Estimates for ideal, clean interfaces

According to surrogate r2SCAN+rVV10, Co2B(110) [I4/mcm] on VN(100) [Fm-3m] has a work of separation of 3.33 J/m².
At the surrogate r2SCAN+rVV10 level, V2GaC(10-10) [P63/mmc] on Sb(0001) [R-3m] shows a work of separation of 0.74 J/m².
According to surrogate r2SCAN+rVV10, BaSnO3(100) [Pm-3m] on Co3O4(100) [Fd-3m] has a work of separation of 2.24 J/m².
At the surrogate r2SCAN+rVV10 level, Pm-3m YPd3(111) on Fm-3m Co2MnSi(111) shows a work of separation of 3.35 J/m².
According to surrogate r2SCAN+rVV10, CuTe(001) [Pmmn] on CuSe2(010) [Pnnm] has a work of separation of 0.3 J/m².
According to surrogate r2SCAN+rVV10, Sb2Te(0001) [P-3m1] on TaGe2(10-11) [P6222] has a work of separation of 0.93 J/m².
At the surrogate r2SCAN+rVV10 level, Li(111) [Im-3m] on BaMg2Sb2(0001) [P-3m1] (remark: this method failed a lab check: work of separation) shows a work of separation of 1.24 J/m².
According to surrogate r2SCAN+rVV10, Pm-3n Nb3Sn(111) on Pm-3m TiRu(111) has a work of separation of 5.36 J/m².
At the surrogate r2SCAN+rVV10 level, Mo(110) [Im-3m] on Ta2N(0001) [P-31m] shows a work of separation of 6.23 J/m².
At the surrogate r2SCAN+rVV10 level, ZrTe5(010) [Cmcm] on Hf2Si(101) [I4/mcm] shows a work of separation of 1.38 J/m².
According to surrogate r2SCAN+rVV10, Pm-3m YB6(110) on Pnnm InS(100) (remark: this method failed a lab check: work of separation) has a work of separation of 1.13 J/m².
At the surrogate r2SCAN+rVV10 level, F-43m ErNiSb(110) on I-42d CdGeAs2(101) shows a work of separation of 1.52 J/m².
According to surrogate r2SCAN+rVV10, Pd7Se4(110) [P21212] on Cu3Al(001) [Pmmn] has a work of separation of 2.53 J/m².
At the surrogate r2SCAN+rVV10 level, YH2(110) [Fm-3m] on CsF(110) [Fm-3m] (remark: this method failed a lab check: work of separation) shows a work of separation of 1 J/m².
According to surrogate r2SCAN+rVV10, PbBr2(101) [Pnma] on InSb(110) [F-43m] has a work of separation of 0.46 J/m².
At the surrogate r2SCAN+rVV10 level, Fm-3m Co2MnGe(100) on Pm-3m MgAu(111) shows a work of separation of 2.82 J/m².
According to surrogate r2SCAN+rVV10, LaPt2(111) [Fd-3m] on Al2O3(0001) [R-3c] (remark: this method failed a lab check: work of separation) has a work of separation of 2.59 J/m².
According to surrogate r2SCAN+rVV10, P41212 TeO2(100) on I4/mmm Ba2ZrS4(001) has a work of separation of 0.7 J/m².
According to surrogate r2SCAN+rVV10, Pt2Ge(11-21) [P-62m] on HfO2(210) [Pca21] (remark: this method failed a lab check: work of separation) has a work of separation of 1.31 J/m².
At the surrogate r2SCAN+rVV10 level, P63/mmc TiSe(10-10) on Pm-3n W(110) shows a work of separation of 3.01 J/m².
According to surrogate r2SCAN+rVV10, CaSnO3(0001) [R-3] on SrF2(111) [Fm-3m] has a work of separation of 0.48 J/m².
At the surrogate r2SCAN+rVV10 level, Fd-3m YPt2(110) on Fm-3m ZrB12(100) shows a work of separation of 3.17 J/m².
According to surrogate r2SCAN+rVV10, CaIr2P2(10-10) [P3221] on Ca3BiN(100) [Pm-3m] has a work of separation of 1.58 J/m².
According to surrogate r2SCAN+rVV10, MnS(100) [Fm-3m] on MgIn2S4(100) [Fd-3m] has a work of separation of 0.65 J/m².
According to surrogate r2SCAN+rVV10, KMnF3(100) [Pm-3m] on LaSF(001) [P4/nmm] has a work of separation of 0.92 J/m².
According to surrogate r2SCAN+rVV10, Fm-3m HoTe(100) on Cmcm VB(010) has a work of separation of 2.57 J/m².
At the surrogate r2SCAN+rVV10 level, Pm-3m ThTe(111) on P63/mmc Tc(0001) shows a work of separation of 3.1 J/m².
According to surrogate r2SCAN+rVV10, PtCoO2(0001) [R-3m] on Y5Ge3(0001) [P63/mcm] has a work of separation of 4.96 J/m².
At the surrogate r2SCAN+rVV10 level, Fm-3m Ir(111) on P63/mmc Zr(0001) shows a work of separation of 5.89 J/m².
According to surrogate r2SCAN+rVV10, Sn(110) [I41/amd] on PtSb(10-10) [P63/mmc] has a work of separation of 1.17 J/m².
At the surrogate r2SCAN+rVV10 level, NbP(101) [I41md] on AlInP2(100) [P-4m2] [zincblende (110)] (remark: this method failed a lab check: work of separation) shows a work of separation of 1.7 J/m².
According to surrogate r2SCAN+rVV10, RuO2(100) [P42/mnm] on PbBrF(001) [P4/nmm] (remark: this method failed a lab check: work of separation) has a work of separation of 0.28 J/m².